Output of a DFT surrogate (not calculations):

Ba2YGaTe5 (Cmc21), N substitutional on Te (NTe), optimal growth conditions for forming the defect by ML-r²SCAN+rVV10 with HSE06 band edges (remark: further charges may be stable) => ΔEf(q = +1) with the Fermi energy at the VBM 2.6 eV
Fe3AlO6 (R-3), vacancy on the Fe sublattice (VFe), optimal growth conditions for forming the defect by ML-r²SCAN with HSE06 band edges (remark: further charges may be stable) => ΔEf(q = +1) with the Fermi energy at the VBM 2.9 eV
AgCuHgGeS4 (I-4), Sr substitutional on Ag (SrAg), optimal growth conditions for forming the defect by ML-r²SCAN with HSE06 band edges (remark: further charges may be stable) => ΔEf(q = +1) with the Fermi energy at the VBM 0.7 eV
baria (BaO) (Fm-3m), N substitutional on O (NO), optimal growth conditions for forming the defect by ML-r²SCAN with HSE06 band edges (remark: further charges may be stable) => ΔEf(q = +1) with the Fermi energy at the VBM 0.2 eV